Estimates, from a fitted model

For each compound: ML-estimated Young modulus [GPa]; ML-estimated Debye θ [K]; ML-estimated shear modulus [GPa]
YB₀.₅Se₁.₅C₂, 59 262 22.9
Dy0.1Sm0.9I2 (Fm-3m), 25.6 131 9.8
P₃V, 197 530 80
Co₀.₄Fe₀.₆, 217 476 83
HoP₃, 114 344 46.7
Ti₀.₄₅Zr₀.₅₅B₂, 544 1026 246
GeTi₅, 160 413 61
F₇Na₂Ta, 39.3 265 16.0
C₅CrHfNbTaZr, 439 599 183
Mn₁.₉₆Fe₀.₀₄N₀.₉₁₄, 215 493 86
H₆N₄NiZr₆, 237 534 93
C₇In₆N₃Nb₄ (#225), 211 377 85
Yb3NbO7, 197 417 75
CaGa₄S₇, 57 288 21.7
SiTa₂ (#62), 323 394 128
Ga₆Sb, 72 241 27.6
B₆NiY₂, 338 755 143
Dy₀.₁Y₀.₉B₅.₉, 198 680 80
Rb3Sb2Ni3, 29.5 159 11.1
Ti₀.₁₈V₀.₈₂C, 474 937 206
Ti₀.₅₄Ta₀.₂₂V₀.₂₄N₀.₅C₀.₅ (#225), 458 736 190
H₈N₉, 14.3 293 5.6
La₀.₅₈Y₀.₄₂, 41.5 168 16.2
Ba2HoNbO6, 211 440 84
Ga₅IrLu (#123), 145 305 56
Yb₀.₃Y₀.₇, 38.1 173 15.5
Ba₀.₉₂Sn₈.₇Sb₃.₃Pd₄, 86 223 30.7
Co₃Ti₇, 133 396 47.9
Ca₂CoLuN₂ (#136), 126 359 48.8
V₀.₆₃CRh₀.₃₇, 347 645 140
MgO₅Sn₂ (#63), 195 501 71
Fe₀.₈₃Ni₀.₁₇, 181 425 68